Estimated by a model fitted to DFT

Calculations on a single Se atom replacing C adjacent to B occupying one C site in 4H-SiC with ML-predicted HSE06 (remark: shallow levels aren't counted) yield a +1/0 thermodynamic level (from VBM) of 2.85 eV. With ML-predicted HSE06, we obtain for a nearest-neighbor pair of a Cr atom at an interstitial site and a S atom occupying an O site in monoclinic HfO2 (remark: shallow levels aren't counted) a location of ε(+3/+2) above the valence band edge of 2.03 eV. Calculations on H at an interstitial site adjacent to one Ag atom in place of a host Si atom in alpha-quartz SiO2 with ML-predicted HSE06 (remark: shallow levels aren't counted) yield a (-2/-4) level measured from the valence band maximum of 7.77 eV. Calculations on the Cl-on-O substitution next to Li substituting for Ga in β-Ga2O3 with ML-HSE06 (remark: shallow levels aren't counted) yield a +1/0 charge-state transition energy above the VBM of 1.15 eV. With ML-estimated HSE06, we obtain for interstitial K next to interstitial N in wurtzite AlN (remark: shallow levels aren't counted) an energy of the +1/0 transition above the valence band top of 1.99 eV. With surrogate HSE06, we obtain for the nearest-neighbour pair of a single C atom replacing O and one N atom in place of a host O atom in theta-Al2O3 (remark: shallow levels aren't counted) a +1/0 level relative to the VBM of 3.5 eV.